Machine-learning estimates, not calculations

sinoite-structured Si2N2O(010) covered by Ta(110) | surrogate r2SCAN+rVV10 (remark: this method failed its lab check) | interfacial cleavage energy 2.91 J m⁻²
Fm-3m Co(100) on P-3m1 CaMg2N2(10-11) | surrogate r2SCAN+rVV10 (remark: this method failed a lab check: work of separation) | work of separation (WoS) 0.95 J m⁻²
MoO2(100) (P42/mnm)/AgGaS2(110) (I-42d) | surrogate r2SCAN+rVV10 (remark: this method failed a lab check: work of separation) | work of separation (WoS) 0.92 J m⁻²
ZnO(10-10) (P63mc)/Cu2HgSiS4(110) (Pmn21) | surrogate r2SCAN+rVV10 | work of separation (WoS) 0.72 J m⁻²
Fm-3m CsH(100) on R-3m Sb2Te3(0001) | surrogate r2SCAN+rVV10 | work of separation (WoS) 0.26 J m⁻²
PdGa(110) (P213)/FeCo(110) (Pm-3m) | surrogate r2SCAN+rVV10 | work of separation (WoS) 3.56 J m⁻²
W(111) (Im-3m)/TlErS2(0001) (R-3m) | surrogate r2SCAN+rVV10 (remark: this method failed a lab check: work of separation) | work of separation (WoS) 1.07 J m⁻²
β-YF3-structured YF3(111) covered by Ca(111) | surrogate r2SCAN+rVV10 (remark: this method failed a lab check: a work of adhesion's change between two substrates) | interfacial cleavage energy 0.93 J m⁻²
MnP-structured NiGe(011) covered by TiAl(101) | surrogate r2SCAN+rVV10 (remark: this method has passed no lab check, and failed one on pairs that react) | interfacial cleavage energy 2.61 J m⁻²
MoGe2(001) (Pnma)/Na(100) (Im-3m) | surrogate r2SCAN+rVV10 | work of separation (WoS) 1.56 J m⁻²
Cmcm ScSi(001) on Pnma Sr2Sn(100) | surrogate r2SCAN+rVV10 (remark: this method failed a lab check: work of separation) | work of separation (WoS) 1.16 J m⁻²
Fe(110) (Im-3m)/NbTe2(10-1) (C2/m) | surrogate r2SCAN+rVV10 | work of separation (WoS) 1.76 J m⁻²